Crystal	Space group	Theory	Remark	Highest phonon wavenumber at q = 0 (without LO–TO splitting) [cm⁻¹]
orthorhombic O4PtSr2	Cmmm, No. 65	ML-r²SCAN	without LO-TO splitting	571
monoclinic BrCl3CsIMg	P2_1/c, No. 14	ML-r²SCAN	without LO-TO splitting	322
orthorhombic GaO5SnSr2	Ima2, No. 46	ML-r2SCAN+U	without LO-TO splitting	708
Na2Si3P3	I-42d	ML-r²SCAN	without LO-TO splitting	518
monoclinic sodium tetrafluoroantimonate	P2_1/c, No. 14	ML-r2SCAN+rVV10	without LO-TO splitting	562
SrFeTaO5	Pbam	ML-r²SCAN	without LO-TO splitting	854
trigonal FeO6Ti3	P-31c, No. 163	ML-r²SCAN	without LO-TO splitting	650
monoclinic P2S3SbY6	C2/m, No. 12	ML-r²SCAN	without LO-TO splitting	306